Neural-network predictions for possibly hypothetical materials (not calculations)

Pb2TiO6 (110) surface [P4_2/mnm] by ML-r2SCAN -> VBM depth below vacuum 7.49 eV